Output of a DFT surrogate for possibly hypothetical materials

ML-r²SCAN predicts that AgPS₂ in R3̄, No. 148 has a F_vib(50 K) of 37.4 meV/atom.

ML-r²SCAN gives Zr₇Ga₁₄Sb₂Ir in P1, No. 1 a F_vib(50 K) of 28.0 meV/atom.

ML-r2SCAN+U gives Cr(BH₄)₂ in C2/c, No. 15 a F_vib(50 K) of 200.1 meV/atom.

ML-r2SCAN+rVV10 predicts that Ni₂HgTe₃ in Cc, No. 9 has a F_vib(50 K) of 21.0 meV/atom.

ML-r2SCAN+U predicts that Ag₂CrF₆ in P1̄, No. 2 has a F_vib(50 K) of 43.5 meV/atom.

ML-r2SCAN+U predicts that Rb₃Mn₅ZnP₈O₂₉ in P1̄, No. 2 has a F_vib(50 K) of 85.9 meV/atom.

ML-r²SCAN gives LaPdIn in Pmmm, No. 47 a F_vib(50 K) of 16.5 meV/atom.

ML-r2SCAN+rVV10 predicts that MgSc₈SiS₁₀ in C2/m, No. 12 has a F_vib(50 K) of 42.5 meV/atom.

ML-r2SCAN+U predicts that Ba₂MnO₄ in P2₁/c, No. 14 has a F_vib(50 K) of 50.8 meV/atom.

ML-r²SCAN gives Mn₃Bi₂ in Pnma, No. 62 a F_vib(50 K) of 20.5 meV/atom.

ML-r²SCAN gives Bi₂Ga₂Fe₂O₉ in Pbam, No. 55 a F_vib(50 K) of 62.5 meV/atom.

ML-r²SCAN gives TlAlW2O8 in P213 a F_vib(50 K) of 70.4 meV/atom.

ML-r²SCAN gives BaTbPtO6 in P312 a F_vib(50 K) of 57.7 meV/atom.

ML-r²SCAN gives Ga2(SeO4)3 in R-3 a F_vib(50 K) of 77.9 meV/atom.

ML-r²SCAN gives NaCuC₂ in P4/mmm, No. 123 a F_vib(50 K) of 73.9 meV/atom.

ML-r2SCAN+rVV10 predicts that K2Al2InGa3S10 in Cmc21 has a F_vib(50 K) of 40.3 meV/atom.